Estimated by a model fitted to DFT

SrSn$_{2}$As$_{2}$(0001) (R-3m)/copper(111) (Fm-3m) junction by ML-estimated r2SCAN+rVV10 -> ideal work of separation (W$_{sep}$) 1.35 J m⁻²
iridium(001) on bismuth oxide (−101) (bismite structure) by ML-estimated r2SCAN+rVV10 (remark: this method failed a lab check: a work of adhesion's change between two substrates) -> separation work 1.61 J m⁻²
hafnium(10-11) (P6$_{3}$/mmc)/barium tungstate (001) (I4$_{1}$/a) junction by ML-estimated r2SCAN+rVV10 (remark: this method failed a lab check: work of separation) -> ideal work of separation (W$_{sep}$) 2 J m⁻²
titanium(10-10) (P6$_{3}$/mmc)/silver(100) (Fm-3m) junction by ML-estimated r2SCAN+rVV10 -> ideal work of separation (W$_{sep}$) 3.04 J m⁻²
palladium(110) (Fm-3m)/thallium iodide (010) (Cmcm) junction by ML-estimated r2SCAN+rVV10 (remark: this method failed a lab check: work of separation) -> ideal work of separation (W$_{sep}$) 1.4 J m⁻²
TiN(001) on PdSi(111) (MnP structure) by ML-estimated r2SCAN+rVV10 (remark: this method has passed no lab check, and failed one on pairs that react) -> separation work 1.59 J m⁻²
P63/mmc RhTe(10-10) on P-421c Pd4S(100) by ML-estimated r2SCAN+rVV10 -> ideal work of separation (W$_{sep}$) 2.03 J m⁻²
Fdd2 Y3Ge5(001) on Pa-3 PdAs2(110) by ML-estimated r2SCAN+rVV10 -> ideal work of separation (W$_{sep}$) 1.89 J m⁻²
dicobalt silicide (101) (Pnma)/beryllium silicon nitride (010) (Pna2$_{1}$) junction by ML-estimated r2SCAN+rVV10 (remark: this method failed a lab check: work of separation) -> ideal work of separation (W$_{sep}$) 2.66 J m⁻²
Y$_{3}$Ge$_{4}$(001) (Cmcm)/BaSiN$_{2}$(010) (Cmce) junction by ML-estimated r2SCAN+rVV10 (remark: this method failed a lab check: work of separation) -> ideal work of separation (W$_{sep}$) 0.53 J m⁻²
P63/mmc Pt2Si3(0001) on Pmn21 AgCd2GaS4(010) by ML-estimated r2SCAN+rVV10 (remark: this method failed a lab check: work of separation) -> ideal work of separation (W$_{sep}$) 1.34 J m⁻²
SrMg(110) (Pm-3m)/chrome carbide (001) (Pnma) junction by ML-estimated r2SCAN+rVV10 -> ideal work of separation (W$_{sep}$) 2.13 J m⁻²